| compound | functional | γ_int [J/m^2] |
|---|---|---|
| α-Ga2O3 (0001) contacted by Ti3SiC2 | ML-DFT (r2SCAN) | -3.91 |
| Si (100) contacted by Sc3RuC4 | ML-DFT (r2SCAN) | 0.26 |
| β-Ga2O3 (001) contacted by HfRu | ML-DFT (r2SCAN) | -1.17 |
| SiGe (110) contacted by Sm | ML-DFT (r2SCAN) | -2.27 |